Rough figures, taken from calculations and perturbed at random.

Question: For the B_Ge-As_Ge complex in germanium (Ge), what is the ΔE relative to the closest pair (lowest found, q = 0, d = 4.71 Å) in approximate r2SCAN meta-GGA? Answer: 0.09 eV.
For the N_O-Al_Zn complex in zinc monoxide (ZnO), the ΔE relative to the closest pair (lowest found, q = 0, d = 4.57 Å) expected from approximate r2SCAN meta-GGA is about 0.19 eV.
Approximate r2SCAN meta-GGA puts the ΔE relative to the closest pair (lowest found, q = -3, d = 4.54 Å) for the In_Hf-Ba_Hf complex in monoclinic hafnium(IV) oxide at 0.14 eV.
Checked the approximate r2SCAN meta-GGA ΔE relative to the closest pair (lowest found, q = -2, d = 5.55 Å) for the Ga_Si-B_Si complex in zinc-blende Si0.5Ge0.5 (an ordered alloy) (remark: B_Si–Ga_Si(-2) can rearrange into a lower defect) and got about -0.09 eV.
Checked the approximate r2SCAN meta-GGA ΔE relative to the closest pair (lowest found, q = +2, d = 3.96 Å) for the Cl_O-Cl_O complex in alpha-aluminum(III) oxide (R-3c, No. 167) and got about 0.15 eV.
